Surrogate-model predictions

ML-predicted HSE06 run on monoclinic hafnium dioxide, chromium-tellurium pair (Crᵢ–Te_O) finished: E_b (energy cost of separating the pair) for Fermi level at the host's own trapped hole's level = -4.69 eV
ML-estimated HSE06 run on 4H-silicon carbide, fluorine-boron pair (Fᵢ–B_Si) finished: E_b (energy cost of separating the pair) for neutral defects = 3.51 eV